Machine-learning estimates, not calculations

[ML-r2SCAN+rVV10] cubic SiC₂N₄(110) covered by cubic CeO₂(110): W_sep = 0.62 J/m2
[ML-r2SCAN+rVV10] tetragonal TiAl(001) covered by orthorhombic VB(010): W_sep = 5.54 J/m2
[ML-r2SCAN+rVV10] orthorhombic Bi₂S₃(100) covered by cubic K₂SiF₆(110): W_sep = 0.23 J/m2
[ML-r2SCAN+rVV10] rhombohedral GeTe(11-20) covered by cubic Cs₂TeCl₆(110): W_sep = 0.23 J/m2
[ML-r2SCAN+rVV10] Fm-3m YSb(100) on Pnma YF3(010) (remark: this method failed a lab check: work of separation): W_sep = 0.59 J/m2
[ML-r2SCAN+rVV10] I4/mmm Y2BiO2(101) on I4/mmm Ba4As2O(001) (remark: this method failed a lab check: work of separation): W_sep = 1.06 J/m2
[ML-r2SCAN+rVV10] hexagonal Ti₅Si₃(10-10) covered by orthorhombic Pd₇Se₄(010): W_sep = 4.16 J/m2
[ML-r2SCAN+rVV10] hexagonal Na₃P(0001) covered by cubic Ir(110) (remark: this method failed a lab check: work of separation): W_sep = 1.86 J/m2